Values estimated by a neural network for possibly hypothetical materials.

[ML-r²SCAN] TaMo2Cr in F-43m, (210) surface: workfunction = 4.05 eV
[ML-r²SCAN] CaGdAl4 in F-43m, (110) surface: workfunction = 3.82 eV